Machine-learning estimates, not calculations

* A-La$_{2}$O$_{3}$, gallium atom occupying a lanthanum lattice site adjacent to interstitial oxygen: ML-predicted HSE06 complex binding energy (isolated defects minus complex) for Fermi level at the conduction band minimum 0.16 eV
* Ge, arsenic on a lattice site adjacent to interstitial chlorine: ML-HSE06 (remark: shallow levels aren't counted) ε(+2/+1) − E$_{v}$ 0.28 eV
* sinoite (Si$_{2}$N$_{2}$O), magnesium atom occupying a silicon lattice site adjacent to a scandium atom occupying a silicon lattice site: estimated HSE06 complex binding energy (isolated defects minus complex) for $\mathrm{Mg_{Si}}^{0}$ + $\mathrm{Sc_{Si}}^{-1}$ ⇌ ($\mathrm{Mg_{Si}}$-$\mathrm{Sc_{Si}}$)$^{-1}$ 0.75 eV
* C (Fd$\bar{3}$m, No. 227), magnesium on a lattice site adjacent to interstitial copper: surrogate HSE06 complex binding energy (isolated defects minus complex) for Fermi level at the conduction band minimum 1.42 eV
* rhombohedral LaAlO$_{3}$, yttrium atom occupying an aluminum lattice site adjacent to interstitial cobalt: ML-estimated HSE06 (remark: shallow levels aren't counted) ε(+1/0) − E$_{v}$ 4.32 eV
* monoclinic HfO2 (P21/c), interstitial N next to interstitial vanadium (V, which isn't a vacancy): estimated HSE06 complex binding energy (isolated defects minus complex) for $\mathrm{N_{i}}^{-1}$ + $\mathrm{vanadium_{i}}^{+2}$ ⇌ ($\mathrm{N_{i}}$-$\mathrm{vanadium_{i}}$)$^{+1}$ 1.5 eV
* h-BN (P6$_{3}$/mmc, No. 194), magnesium atom occupying a boron lattice site adjacent to a zinc atom occupying a boron lattice site: ML-HSE06 (remark: shallow levels aren't counted) E$_{c}$ − ε(+1/0) 4.71 eV
* orthorhombic YF$_{3}$ (Pnma, No. 62), zirconium hopping between interstitial positions, q = +2: ML-r2SCAN migration barrier 1.68 eV
* SiC (P63mc), S migration by the vacancy mechanism, 4H, on C's site, paired with a vacancy of C, charge -2: ML-predicted r2SCAN migration barrier 3.91 eV
* alpha-quartz SiO$_{2}$, carbon atom occupying a silicon lattice site adjacent to a rhenium atom occupying a silicon lattice site: estimated HSE06 (remark: shallow levels aren't counted) ε(-1/-2) − E$_{v}$ 7.41 eV
* rutile TiO$_{2}$ (P4$_{2}$/mnm, No. 136), iron hopping between interstitial positions, q = +2: ML-r2SCAN migration barrier 1.45 eV
* zinc-blende ZnS (F-43m), Si on S's site next to Y on Zn's site: surrogate HSE06 complex binding energy (isolated defects minus complex) for $\mathrm{Si_{S}}^{-2}$ + $\mathrm{Y_{Zn}}^{+1}$ ⇌ ($\mathrm{Si_{S}}$-$\mathrm{Y_{Zn}}$)$^{-1}$ 1.33 eV
* 2H-WSe2 (P63/mmc), Li on W's site next to a vacancy of W: estimated HSE06 (remark: shallow levels aren't counted) ε(-1/-2) − E$_{v}$ 0.88 eV
* sapphire (Al$_{2}$O$_{3}$), beryllium atom occupying an aluminum lattice site adjacent to a rhenium atom occupying an aluminum lattice site: ML-HSE06 (remark: shallow levels aren't counted) ε(+2/+1) − E$_{v}$ 1.71 eV
* zinc-blende GaSb (F-43m), Sc on Ga's site next to interstitial Cu: surrogate HSE06 complex binding energy (isolated defects minus complex) for $\mathrm{Sc_{Ga}}^{0}$ + $\mathrm{Cu_{i}}^{+1}$ ⇌ ($\mathrm{Sc_{Ga}}$-$\mathrm{Cu_{i}}$)$^{+1}$ 0.14 eV
* InP, chlorine hopping between interstitial positions, q = +3: ML-predicted r2SCAN migration barrier 1.6 eV
* molybdenite (MoS$_{2}$) (P6$_{3}$/mmc, No. 194), selenium atom occupying a sulfur lattice site adjacent to a zinc atom occupying a molybdenum lattice site: surrogate HSE06 (remark: shallow levels aren't counted) ε(-2/-3) − E$_{v}$ 1.15 eV
* ZnTe, yttrium atom occupying a zinc lattice site adjacent to interstitial vanadium: ML-predicted HSE06 (remark: shallow levels aren't counted) ε(+2/+1) − E$_{v}$ 1.41 eV
* bixbyite In2O3 (Ia-3), Si on O's site next to interstitial H: estimated HSE06 complex binding energy (isolated defects minus complex) for $\mathrm{Si_{O}}^{+2}$ + $\mathrm{H_{i}}^{+1}$ ⇌ ($\mathrm{Si_{O}}$-$\mathrm{H_{i}}$)$^{+3}$ 0.07 eV
* cubic Y2O3 (Ia-3), Si on Y's site next to interstitial Na: ML-estimated HSE06 (remark: shallow levels aren't counted) ε(+2/0) − E$_{v}$ 4.39 eV
* GaAs, niobium atom occupying a gallium lattice site adjacent to an oxygen atom occupying an arsenic lattice site: surrogate HSE06 complex binding energy (isolated defects minus complex) for Fermi level at the valence band maximum -0.28 eV
* wurtzite ZnO (P63mc), Se on O's site next to interstitial Fe: ML-HSE06 (remark: shallow levels aren't counted) ε(+2/+1) − E$_{v}$ 1.37 eV
* β-Si3N4 (P63/m), As on Si's site next to interstitial Cr: ML-predicted HSE06 (remark: shallow levels aren't counted) ε(0/-1) − E$_{v}$ 3.91 eV
* SnO (P4/nmm), C migration by the vacancy mechanism, tetragonal, on O's site, paired with a vacancy of O, charge 0: estimated r2SCAN migration barrier 1.48 eV
* monoclinic ZrO2 (P21/c), Se on O's site next to interstitial N: ML-predicted HSE06 (remark: shallow levels aren't counted) ε(+3/+2) − E$_{v}$ 1.61 eV
* wurtzite AlN (P63mc), W on Al's site next to a vacancy of Al: ML-HSE06 (remark: shallow levels aren't counted) ε(0/-1) − E$_{v}$ 2.97 eV
* diamond cubic Si (Fd-3m), Ge on Si's site next to interstitial Cl: ML-estimated HSE06 complex binding energy (isolated defects minus complex) for $\mathrm{Ge_{Si}}^{0}$ + $\mathrm{Cl_{i}}^{0}$ ⇌ ($\mathrm{Ge_{Si}}$-$\mathrm{Cl_{i}}$)$^{0}$ -0.05 eV
* cuprite (Cu$_{2}$O), chlorine atom occupying an oxygen lattice site adjacent to a molybdenum atom occupying a copper lattice site: ML-HSE06 complex binding energy (isolated defects minus complex) for $\mathrm{Cl_{O}}^{-1}$ + $\mathrm{Mo_{Cu}}^{0}$ ⇌ ($\mathrm{Cl_{O}}$-$\mathrm{Mo_{Cu}}$)$^{-1}$ 0.38 eV
* GaN, sodium atom occupying a gallium lattice site adjacent to interstitial beryllium: ML-predicted HSE06 complex binding energy (isolated defects minus complex) for $\mathrm{Na_{Ga}}^{-1}$ + $\mathrm{Be_{i}}^{+2}$ ⇌ ($\mathrm{Na_{Ga}}$-$\mathrm{Be_{i}}$)$^{+1}$ 2.38 eV
* SiGe (F-43m), Re migration by the interstitial mechanism, ordered zinc-blende, charge 0: estimated r2SCAN migration barrier 1.37 eV
* TiN (Fm-3m), Ni migration by the vacancy mechanism, rock-salt, on N's site, paired with a vacancy of N: surrogate r2SCAN migration barrier 3.45 eV
* monoclinic Ga$_{2}$O$_{3}$, hafnium atom occupying a gallium lattice site adjacent to a tellurium atom occupying an oxygen lattice site: ML-HSE06 complex binding energy (isolated defects minus complex) for neutral defects -0.25 eV